Estimates, from a fitted model

For each compound: ML-estimated mean atomic volume [Å³]; ML-estimated Vickers hardness [GPa]; ML-estimated linear thermal expansion coefficient [ppm/K]; ML-estimated Debye temperature [K]
SnAlCuSe4, 25 2.75 9.8 231
TaLaLiKO5, 14.1 5.7 15.1 374
FeCsH4Cl4O2, 18.4 1.31 23.7 198
AgH3IN, 16.6 0.86 26.1 159
Ca3P14, 21 4.01 11.2 343
Sr0.04Ba0.96GeO3, 17.0 4.75 11.2 325
IrP3SiO11, 12.1 10.9 10.5 467
Co2BaSi, 20 5.01 11.0 257